Estimates, from a fitted model

Columns: ML-estimated elastic modulus E [GPa]; ML-estimated Debye characteristic temperature [K]
Nd4Ni0.2Co1.8In0.965Si4 120, 313
Gd2In2O7Sr 170, 411
Ti0.75Ga0.25N (Fm-3m) 400, 778
Si0.8Pb0.2 (Fd-3m) 110, 340
Mo0.54Fe0.3Al0.128Ga0.032 (R-3m) 250, 418
Nb3.53Al0.47 140, 292
MgBi0.94Sn0.06 38, 158
Ta0.4V0.6C 490, 727
Fe2MoY4 65, 235
BaHf4O4Ti 220, 344
Ba7Ca2Li2O40P12 78, 400
In3O7Ta 200, 424
Rh2SO6 140, 407
P2S6Zr 26, 213
CMn2O4 100, 465
Al12Dy5Mg5Mn4Pb6 110, 286
C3HfMoZr 430, 616
Fe0.99Ga0.01 210, 465
Ho2O7Zr2 230, 516
Cu3O12SrZr4 230, 549
Ni10S2Tm 190, 376
Nb0.3Co2.7 230, 439
Hf4ZrCN4 420, 473
Fe3.5Ge0.5N0.95 200, 409
Zr0.75Nb0.25C 440, 719
NdMn1.41Co0.59Si2 180, 429